Zr3Sn on amorphous HfO2; ML-r²SCAN (remark: a learned potential made the glass); unrelaxed interfacial separation energy per unit area: 2.67 J/m^2
SiO₂/HfO₂ (amorphous, oxide dipole layer with Gd/Al = 50/50); ML-r²SCAN (remark: a learned potential made the glass; this method failed a lab check; the HfO2 is largely crystalline); threshold voltage shift ΔV_th: -0.208 V
MnFeNi6 [Amm2], (122) surface; ML-r²SCAN; E_surf: 2.27 J/m^2
amorphous Lu0.6Ti0.4O1.7 on monolayer WSe2; ML-r2SCAN with hybrid band edges (remark: a learned potential made the glass; this method failed a lab check); conduction band offset (barrier for electrons): 1.42 eV
Sr₀.₅Pb₀.₅TiO₃/yttrium scandate interface grown on LSAT(001); an ML model of a dielectric-dependent hybrid + spin-orbit coupling (remark: this method failed a lab check); ΔE_v (first layer relative to the second layer): 1.21 eV
β-Al₁.₂₅In₀.₂₅Ga₀.₅O₃/β-(Al₀.₆₂₅Ga₀.₃₇₅)₂O₃ interface grown on β-AlIn₀.₅Ga₀.₅O₃(010); an ML model of a dielectric-dependent hybrid + spin-orbit coupling (remark: this method failed a lab check); ΔE_v (first layer relative to the second layer): -0.08 eV
YSc₂Li₄Ni₂Si₆ [I4/mmm]; ML-r²SCAN; modulus of rigidity: 62 GPa
Ba₂Sr₂Bi₂O [P6₃/mmc]; ML-r2SCAN+rVV10 (remark: without LO-TO splitting); highest Γ-point phonon frequency: 361 cm-1
NaYMg(SO₄)₃ [R3c]; ML-r²SCAN; estimated E_g: 6.17 eV
SrSn₂Se₃ [P3̄m1]; ML-HSE06; estimated E_g: 0.76 eV
interface between scandium antimonide and α-Ga₂O₃(0001); ML-r²SCAN; interfacial energy: -3.33 J/m^2
Sc7YAl8O24 [Cm], (11-1) surface; ML-r²SCAN; E_surf: 1.59 J/m^2
magnesium sulfide (100) on top of Cs₂Se₃(010); ML-r2SCAN+rVV10 with HSE06 band edges; ΔE_v (film relative to the substrate): -0.81 eV
Lu₈Bi₁₆Br₇O₃₂F [Cm]; ML-r2SCAN+U; modulus of rigidity: 30.1 GPa
Ca₃SnO(100) contacted by palladium(110); ML-r2SCAN+rVV10 with HSE06 band edges (remark: this method failed a lab check); n-type barrier height: 0.83 eV
Ra₂NbN₃ [Cmce]; ML-r²SCAN; estimated E_g: 2.15 eV